In place of calculations or measurements, all entries below give a machine-learned model's estimate of what the named method would yield. Some random noise has been added.

Checked the estimated r2SCAN relaxed work of separation for the Y(0001)/Ta-terminated Ta2B(001) boundary decorated with 8.2 atoms/nm² of H (remark: not checked against measurements) and got about 2.35 J/m2.
Our estimated r2SCAN estimate of the relaxed work of separation for an interface holding Mg impurities at 1.1e15 cm⁻² between Ti(0001) and ZnF2(100) (remark: not checked against measurements) is 1.7 J/m2.
Estimated r2SCAN+rVV10 separation energy per unit area (after relaxation, impurity kept on the side that minimizes the energy) for SnO(001) covered first with Si at 3.5 atoms per nm² and then with Sr(001) (remark: this method failed a lab check: a work of adhesion's change between two substrates): 0.6 J/m2.
At the estimated r2SCAN+rVV10 level, the interfacial work of separation (both surfaces relaxed, impurity retained by the one that binds it more strongly) for Sn(100) on MoB(110) with 8.1 S atoms per square nanometre trapped beneath the film (remark: this method has passed no lab check, and failed one on pairs that react) is 0.40 J/m2.
[estimated r2SCAN] The relaxed work of separation for Ni2B(112) covered first with N at 0.37 monolayer coverage and then with Ag(111) (remark: not checked against measurements) is 1.38 J/m2.
Evaluating the relaxed separation energy per unit area for the Cd(0001)/HfC(001) stack with an amount of O equivalent to 0.33 ML between the layers (remark: this method has passed no lab check, and failed one on pairs that react) with estimated r2SCAN+rVV10 gives 1.42 J/m2.
Checked the estimated r2SCAN+rVV10 relaxed separation work for an overlayer of Cu(111) on VB(101) with a sheet density of 8.9e14 C atoms per cm² at the buried interface (remark: this method has passed no lab check, and failed one on pairs that react) and got 2.80 J/m2.
In the case of the In(101)-on-LiF(001) interface carrying 1.8 atoms of Cl per square nanometre (remark: not checked against measurements), the relaxed work of adhesion from estimated r2SCAN is 0.1 J/m2.
Modelling Al-terminated Ti2AlC(0001) covered first with 0.89 ML of S and then with Ag(111) (remark: not checked against measurements) with estimated r2SCAN, one finds that the work of separation after relaxation is 0.7 J/m2.
For a system consisting of a layer of Ni(001) on a substrate of rock salt-type TaN(001) with H at a dose of 1.5e15 cm^-2 sandwiched between them (remark: this method has passed no lab check, and failed one on pairs that react), the estimated r2SCAN+rVV10 relaxed work of separation is 1.8 J/m2.
Within estimated r2SCAN, the impurity-modified work of separation for Pd(111) deposited over an amount of Cl equivalent to 0.58 ML on RuO2(110) (remark: not checked against measurements) comes to 0.55 J/m2.
This section concerns Os(0001) on ε-TaN-type TaN(10-11) with N impurities at 8.1e14 cm⁻² where the two meet (remark: not checked against measurements), whose work of separation (relaxed, with the impurity staying on whichever surface gives the lower energy) in estimated r2SCAN is about 2.0 J/m2.
The estimated r2SCAN value of the relaxed film-substrate work of separation for the Ir(001)/β-gallia-type Ga2O3(100) boundary decorated with Ti at an areal density of 8.5 nm^-2 (remark: not checked against measurements) is 2.2 J/m2.
